Task: estimate the ML-r2SCAN result for Ag2ZnSnTe4 (Pc, #7).
Answer: energy of cohesion 2.70 eV/atom

Q: What does ML-r²SCAN shifted to the HSE06 gap + SOC give for antimony sulfochloride (Pnma, #62)?
A: The optical absorption coefficient for vertical transitions at a wavelength of 589 nm is 0.3 per μm.

Task: estimate the ML-r2SCAN result for Hf3CdC2 (P6_3/mmc, #194).
Answer: reflectivity for light of wavelength 633 nm 49.1 %

Q: What does ML-r²SCAN+U give for Ga3CoF12 (P2_1/m, #11)?
A: The ΔE to next VB (same spin) is 0.008 eV.

Q: What does ML-r²SCAN shifted to the HSE06 gap give for Ag3SBr (R3)?
A: The optical absorption coefficient for vertical transitions at a wavelength of 589 nm is 2.5 per μm.

Q: What does ML-r²SCAN+rVV10 give for FrCl (Cmcm)?
A: The elastic constant C13 is 13 GPa.

Task: estimate the ML-r2SCAN result for Cs2LiVO4 (Cmc2_1, #36).
Answer: phonon free energy F_ph(200 K) 36.8 meV atom⁻¹

Task: estimate the ML-r²SCAN+rVV10 shifted to the HSE06 gap result for RbZnSbBr6 (P312, #149).
Answer: n(589 nm) 2.12